Ti23S25 in Pm was studied in ML-r2SCAN meta-GGA, where its incompressibility K equals 127 GPa.
La5Ge3Sb in P63/mcm was studied in ML-r2SCAN meta-GGA, where its incompressibility K equals 55 GPa.
Within ML-r2SCAN meta-GGA, Na3UO4 in Pm-3m is found to have an incompressibility K of 85 GPa.
Within ML-r2SCAN meta-GGA, K6Sc14ZnHg18 in Pm-3 is found to have an incompressibility K of 47 GPa.
Within ML-r2SCAN meta-GGA, CuGaSi2 in Cmmm is found to have an incompressibility K of 92 GPa.
HfRhPtGe in I-4m2 was studied in ML-r2SCAN meta-GGA, where its incompressibility K equals 200 GPa.
Nb2CuC in Cmcm was studied in ML-r2SCAN meta-GGA, where its incompressibility K equals 206 GPa.
CaO2GaSb in I4mm was studied in ML-r2SCAN meta-GGA, where its incompressibility K equals 72 GPa.
Lu3Mg4Ga23Pd2 in Immm was studied in ML-r2SCAN meta-GGA, where its incompressibility K equals 74 GPa.
Within ML-r2SCAN meta-GGA, Ta15Ni in Pm-3m is found to have an incompressibility K of 200 GPa.
Within ML-r2SCAN meta-GGA, La6MgY in I4/mmm is found to have an incompressibility K of 27 GPa.
YZnSn2 in P4/nmm was studied in ML-r2SCAN meta-GGA, where its incompressibility K equals 65 GPa.
Within ML-r2SCAN meta-GGA, SrCd4Zn4 in P42/nmc is found to have an incompressibility K of 51 GPa.
SnAs2S4 in Pnma was studied in ML-r²SCAN+rVV10, where its incompressibility K equals 23 GPa.
NiFeAuAl in F-43m was studied in ML-r2SCAN meta-GGA, where its incompressibility K equals 164 GPa.
Within ML-r2SCAN meta-GGA, Ca5YTaCdO10 in I4/m is found to have an incompressibility K of 127 GPa.
SnN6F5 in Cmcm was studied in ML-r²SCAN+rVV10, where its incompressibility K equals 15 GPa.
Au2Ni4PdAs3 in P-4m2 was studied in ML-r2SCAN meta-GGA, where its incompressibility K equals 155 GPa.
Within ML-r²SCAN+U, Ho5Cr2O12 in C2 is found to have an incompressibility K of 172 GPa.
Within ML-r2SCAN meta-GGA, HfZr3C2 in P-6m2 is found to have an incompressibility K of 134 GPa.
Ga12H9I2N3Pb in Cc was studied in ML-r²SCAN+rVV10, where its incompressibility K equals 29 GPa.
Within ML-r2SCAN meta-GGA, USiS in P4/nmm is found to have an incompressibility K of 92 GPa.
Within ML-r2SCAN meta-GGA, MnCuRhGe in Pmn21 is found to have an incompressibility K of 154 GPa.
BaMg2CaZn in P4/mmm was studied in ML-r2SCAN meta-GGA, where its incompressibility K equals 24 GPa.
PdGaBi2 in P-3m1 was studied in ML-r2SCAN meta-GGA, where its incompressibility K equals 63 GPa.
Within ML-r2SCAN meta-GGA, TaBi3Se4 in P4/mmm is found to have an incompressibility K of 46 GPa.
Within ML-r2SCAN meta-GGA, Zr5Al15Pt3Au2 in C2/m is found to have an incompressibility K of 130 GPa.
Within ML-r2SCAN meta-GGA, Ca2WIr4Si3 in P-4m2 is found to have an incompressibility K of 175 GPa.
YbHf2 in P63/mmc was studied in ML-r2SCAN meta-GGA, where its incompressibility K equals 69 GPa.
Within ML-r2SCAN meta-GGA, Hf2Zr2Ru4Rh in F-43m is found to have an incompressibility K of 205 GPa.
(NH4)2Sc2La2P4O16(OH)2 in P-1 was studied in ML-r2SCAN meta-GGA, where its incompressibility K equals 67 GPa.
CaNi9Zn2 in P4/n was studied in ML-r2SCAN meta-GGA, where its incompressibility K equals 154 GPa.